According to ML-r2SCAN meta-GGA, NbWGa3 [Cmcm] has a width of the energy range where the principal components of Re ε differ in sign of 0.000 eV.